Compound; Symmetry; Method; IP [eV]
(001)-oriented ordered Mg₀.₂Cd₀.₈Te₀.₂Se₀.₈ surface; I-4; ML-r2SCAN+rVV10; 5.8
(120)-oriented SiCdO₃ surface; Pnma; ML-r2SCAN+U; 6.9
(010)-oriented Li₂AgRhF₈ surface; Cmmm; ML-r2SCAN+D4; 8.2
(10-14)-oriented NaCrSe₂ surface; R-3m; ML-r²SCAN; 4.8